compound & theory & remark & electron injection barrier [eV] \\
\hline
LaIr$_2$/silicon(110) contact, with Sc segregation & ML-r2SCAN with HSE06 band edges & this method failed a lab check & 0.51 \\
Zr$_3$Au/F-terminated diamond(110) contact & ML-r2SCAN with HSE06 band edges & this method failed a lab check & 0.72 \\
Zr$_2$Ga/SiGe(110) contact & ML-r2SCAN with HSE06 band edges & this method failed a lab check & 0.52 \\
ZrW$_2$/InGaP$_2$(110) contact & ML-r2SCAN with HSE06 band edges & this method failed a lab check & 0.73 \\
Zr$_2$Rh/zinc sulfide (001) contact & ML-r2SCAN with HSE06 band edges & this method failed a lab check & 0.95 \\
Pt$_5$Ga$_3$/germanium(110) contact & ML-r2SCAN with HSE06 band edges & this method failed a lab check & 0.63 \\
Pt$_2$Ge/6H-SiC(000$\bar{1}$) contact & ML-r2SCAN with HSE06 band edges & this method failed a lab check & 0.83 \\
NbO on InAs(001) & ML-r2SCAN with HSE06 band edges & this method failed a lab check & -0.38 \\
ruthenium diboride/InAlP$_2$(001) contact & ML-r2SCAN with HSE06 band edges & this method failed a lab check & 1.09 \\
VH2 on c-BN(110) & ML-r2SCAN with HSE06 band edges & this method failed a lab check & 3.04 \\
platinum/zinc oxide (0001) contact & ML-r2SCAN with HSE06 band edges & this method failed a lab check & 1.07 \\
VIr3 on diamond(111) & ML-r2SCAN with HSE06 band edges & this method failed a lab check & 4.28 \\
Mg$_2$Y/c-BN(001) contact & ML-r2SCAN with HSE06 band edges & this method failed a lab check & 3.22 \\
ErPt$_2$/aluminum nitride (10$\bar{1}$0) contact & ML-r2SCAN with HSE06 band edges & this method failed a lab check; 4f levels left out & 3.08 \\
tantalum carbide/cadmium telluride (001) contact & ML-r2SCAN with HSE06 band edges & this method failed a lab check & 0.29 \\
Pd3Pb on α-Ga2O3(0001) & ML-r2SCAN with HSE06 band edges & this method failed a lab check & 1.77 \\
Cu3Se2 on InGaP2(001) & ML-r2SCAN with HSE06 band edges & this method failed a lab check & 1.03 \\
ScNi$_5$/aluminum nitride (0001) contact & ML-r2SCAN with HSE06 band edges & this method failed a lab check & 3.15 \\
Hf$_3$Ge$_2$/SiGe(001) contact & ML-r2SCAN with HSE06 band edges & this method failed a lab check & 0.53 \\
Mg$_2$Cu/cadmium telluride (110) contact & ML-r2SCAN with HSE06 band edges & this method failed a lab check & -0.01 \\
V$_3$B$_2$/Ga$_2$AsSb(001) contact & ML-r2SCAN with HSE06 band edges & this method failed a lab check & 0.15 \\
ScIn3 on 4H-SiC(000-1) & ML-r2SCAN with HSE06 band edges & this method failed a lab check & 1.68 \\
LaRh$_3$/aluminum nitride (10$\bar{1}$0) contact & ML-r2SCAN with HSE06 band edges & this method failed a lab check & 3.05 \\
VAu$_2$/SiGe(001) contact & ML-r2SCAN with HSE06 band edges & this method failed a lab check & 0.76 \\
LaSe on InAs(001) & ML-r2SCAN with HSE06 band edges & this method failed a lab check & -0.45 \\
dicobalt silicide/gallium antimonide (001) contact & ML-r2SCAN with HSE06 band edges & this method failed a lab check & 0.40 \\
AuIn$_2$/silicon(111) contact, with Pt segregation & ML-r2SCAN with HSE06 band edges & this method failed a lab check & 0.69 \\
TiRu on diamond(110) & ML-r2SCAN with HSE06 band edges & this method failed a lab check & 4.35 \\
Pt$_2$Ge/diamond(001) contact & ML-r2SCAN with HSE06 band edges & this method failed a lab check & 4.59 \\
scandium diboride/cadmium selenide (0001) contact & ML-r2SCAN with HSE06 band edges & this method failed a lab check & -0.38 \\
Ti$_2$Ga$_3$/aluminum arsenide (110) contact & ML-r2SCAN with HSE06 band edges & this method failed a lab check & 0.72 \\
Pd$_2$Ga/gallium arsenide (110) contact & ML-r2SCAN with HSE06 band edges & this method failed a lab check & 0.71 \\